# ML estimates for known or invented materials (not simulated directly)

We ran ML-r2SCAN on Sc3IrB7 (space group Cmcm) and found that its stiffness coefficient c11 is 436 GPa.
We ran ML-r2SCAN+rVV10 on In₄Au₂Sr (space group No. 65) and found that its stiffness coefficient c11 is 76 GPa.
We ran ML-r2SCAN on Ta₅Sc₅Ge₄C (space group No. 7) and found that its stiffness coefficient c11 is 242 GPa.
When Ru₂LaBaGe₂ (space group No. 99) is calculated with ML-r2SCAN, the stiffness coefficient c11 is 139 GPa.
When ScGaF6 (space group R-3) is calculated with ML-r2SCAN, the stiffness coefficient c11 is 62 GPa.
We ran ML-r2SCAN on Ta3TeO3 (space group Cm) and found that its stiffness coefficient c11 is 241 GPa.
We ran ML-r2SCAN on Ti2GaC (space group R-3m) and found that its stiffness coefficient c11 is 316 GPa.
We ran ML-r2SCAN+U on Cr₃NiY₄O₁₂ (space group No. 2) and found that its stiffness coefficient c11 is 326 GPa.
When ordered In₀.₂Ga₀.₈Sb (space group No. 44) is calculated with ML-r2SCAN+rVV10 and r2SCAN, the stiffness coefficient c11 is 101 GPa.
We ran ML-r2SCAN+U and HSE06 on KYbGa5CuSiS12 (space group P-1) and found that its stiffness coefficient c11 is 63 GPa.
When MgCa₂Sr₅ (space group No. 55) is calculated with ML-r2SCAN, the stiffness coefficient c11 is 22 GPa.
We ran ML-r2SCAN+U on V₂Ge₂O₇ (space group No. 62) and found that its stiffness coefficient c11 is 182 GPa.
We ran ML-r2SCAN on GaAgZr (space group No. 189) and found that its stiffness coefficient c11 is 191 GPa.
When RbCs₃Te (space group No. 221) is calculated with ML-r2SCAN+rVV10, the stiffness coefficient c11 is 15 GPa.
When Y₂InSbPt₇Rh₂ (space group No. 6) is calculated with ML-r2SCAN, the stiffness coefficient c11 is 258 GPa.
When Bi₂Zn₂Ca (space group No. 139) is calculated with ML-r2SCAN+rVV10, the stiffness coefficient c11 is 70 GPa.
When Mg₂Sr₂P₃ (space group No. 12) is calculated with ML-r2SCAN+rVV10, the stiffness coefficient c11 is 108 GPa.
When Ag₄Bi₂Ba (space group No. 71) is calculated with ML-r2SCAN, the stiffness coefficient c11 is 77 GPa.
We ran ML-r2SCAN+rVV10 on Pt₃GaAu₂ (space group No. 9) and found that its stiffness coefficient c11 is 258 GPa.
We ran ML-r2SCAN on V5Ir3 (space group P4/mmm) and found that its stiffness coefficient c11 is 402 GPa.
We ran ML-r2SCAN on WCo₅V₉Al₃ (space group No. 65) and found that its stiffness coefficient c11 is 320 GPa.
We ran ML-r2SCAN+U on Cs₂Mn₃V₂O₁₁C (space group No. 176) and found that its stiffness coefficient c11 is 106 GPa.
We ran ML-r2SCAN on Sn₂PdLa₈ (space group No. 12) and found that its stiffness coefficient c11 is 57 GPa.
When Pd₄AgFe₄Zr₂Lu₂Ca (space group No. 12) is calculated with ML-r2SCAN, the stiffness coefficient c11 is 163 GPa.